| formula | symmetry | case | theory | remark | EA [eV] |
|---|---|---|---|---|---|
| rhombohedral SrTi4(AsO4)6(0001) slab | R-3, rhombohedral | from the bulk band edges | ML-r2SCAN | - | 4.8 |
| Lu6Ge4O17 | P2/c | (010) surface, from the bulk band edges | ML-r2SCAN | - | 3.0 |
| Ba4Zr3O10 | I4/mmm | (100) surface, from the bulk band edges | ML-HSE06 | - | 0.5 |
| tetragonal RbSb4F13(100) slab | I-4, tetragonal | from the bulk band edges | ML-HSE06 | - | 2.3 |
| orthorhombic PbTl2S4(100) slab | Pnma, orthorhombic | from the bulk band edges | ML-HSE06 | - | 4.7 |
| rhombohedral CdGaSbSe(01-18) slab | R3m, rhombohedral | from the bulk band edges | ML-HSE06 | - | 4.2 |
| NiAlO(PO4) | P21/c | (001) surface, from the bulk band edges | ML-r2SCAN+U | - | 3.6 |
| B5C2 | P21/c | (011) surface, from the bulk band edges | ML-HSE06 | - | 3.0 |
| K2FeNp3O12 | C2/m | (20-1) surface, from the bulk band edges | ML-r2SCAN | - | 4.6 |
| hexagonal RaO(10-10) slab | P63/mmc, hexagonal | from the bulk band edges | ML-r2SCAN | - | 0.5 |
| monoclinic LaSc3O6(30-1) slab | P21/m, monoclinic | from the bulk band edges | ML-HSE06 | - | 2.7 |
| tetragonal CaMn2P2(103) slab | I4/mmm, tetragonal | from the bulk band edges | ML-HSE06 | - | 3.3 |
| rhombohedral TlTmS2(01-18) slab | R-3m, rhombohedral | from the bulk band edges | ML-HSE06 | 4f levels left out | 2.8 |
| monoclinic CaGa2MoO6(110) slab | P21/c, monoclinic | from the bulk band edges | ML-HSE06 | - | 3.2 |
| orthorhombic KSn2I4Cl(130) slab | Cmcm, orthorhombic | from the bulk band edges | ML-HSE06 | - | 3.4 |
| SrBa5O6 | C2/m | (111) surface, from the bulk band edges | ML-r2SCAN | - | 0.6 |
| K4OI2 | I4/mmm | (001) surface, from the bulk band edges | ML-HSE06 | - | 1.1 |
| orthorhombic SmFeO3(001) slab | Pnma, orthorhombic | from the bulk band edges | ML-r2SCAN+U | 4f levels left out | 3.1 |
| triclinic Sr3Fe3N5(10-1) slab | P-1, triclinic | from the bulk band edges | ML-r2SCAN | - | 1.5 |
| trigonal Ho6ZnSi2S14(02-21) slab | P3, trigonal | from the bulk band edges | ML-HSE06 | 4f levels left out | 2.8 |
| rhombohedral AuIrO2(10-14) slab | R-3m, rhombohedral | from the bulk band edges | ML-r2SCAN | - | 4.4 |
| cubic V4Cd2SiHg2O15(110) slab | P-43m, cubic | from the bulk band edges | ML-HSE06 | - | 4.4 |
| cubic Na2PtI6(110) slab | Fm-3m, cubic | from the bulk band edges | ML-r2SCAN+rVV10 | - | 5.7 |
| hexagonal Na2MnF6(11-20) slab | P63mc, hexagonal | from the bulk band edges | ML-HSE06 | - | 5.0 |
| trirutile NiTa2O6(100) slab | - | from the bulk band edges | ML-r2SCAN+U | - | 5.0 |
| monoclinic SrNiSiO4(10-1) slab | P21/m, monoclinic | from the bulk band edges | ML-r2SCAN | - | 2.1 |
| cubic Zn3P2(110) slab | Ia-3, cubic | from the bulk band edges | ML-HSE06 | - | 3.6 |
| Ba6Sr2TaBiO12 | P-1 | (-211) surface, from the bulk band edges | ML-r2SCAN | - | 0.3 |
| rhombohedral Ba2SrB6O12(0001) slab | R-3c, rhombohedral | from the bulk band edges | ML-HSE06 | - | -0.3 |
| rhombohedral PdSnF6(01-12) slab | R-3, rhombohedral | from the bulk band edges | ML-HSE06 | - | 6.0 |
| monoclinic RbBaNbSe4(001) slab | P21/m, monoclinic | from the bulk band edges | ML-r2SCAN | - | 2.3 |
| monoclinic Ag3TaO4(110) slab | C2/c, monoclinic | from the bulk band edges | ML-r2SCAN | - | 4.0 |